Estimated by a model fitted to DFT

Q: What does surrogate r2SCAN give for the Nb_C-V_C pair, q = -2 in SiC (4H)?
A: The migration barrier is 4.36 eV.

Q: What does ML-predicted HSE06 give for interstitially diffusing Hf in the +3 charge state in cuprite Cu2O?
A: The activation energy for migration is 0.98 eV.